{"formula": "RuPd15Be16(331) surface", "sg": "#225", "xc": "ML-r2SCAN", "surface energy per unit area [J m-2]": 2.1}